{"formula": "monolayer MoTe2/Ag(111)", "xc": "ML-r²SCAN+rVV10", "unrelaxed separation energy per unit area [J m-2]": 0.78}
{"formula": "monolayer SnO on TiS2", "xc": "ML-r²SCAN+rVV10", "unrelaxed separation energy per unit area [J m-2]": 0.25}
{"formula": "monolayer GaSe/PtTe2", "xc": "ML-r²SCAN+rVV10", "unrelaxed separation energy per unit area [J m-2]": 0.24}
{"formula": "monolayer ZrS2/TiS2", "xc": "ML-r²SCAN+rVV10", "unrelaxed separation energy per unit area [J m-2]": 0.25}
{"formula": "monolayer ZrSe2/TiSe2", "xc": "ML-r²SCAN+rVV10", "unrelaxed separation energy per unit area [J m-2]": 0.25}
{"formula": "monolayer GeSe/Sn(101)", "xc": "ML-r²SCAN+rVV10", "unrelaxed separation energy per unit area [J m-2]": 0.51}
{"formula": "monolayer antimonene/Mg(0001)", "xc": "ML-r²SCAN+rVV10", "unrelaxed separation energy per unit area [J m-2]": 0.48}
{"formula": "monolayer α-In2Se3 (tetrahedral In down)/Nb(100)", "xc": "ML-r²SCAN+rVV10", "unrelaxed separation energy per unit area [J m-2]": 5.86}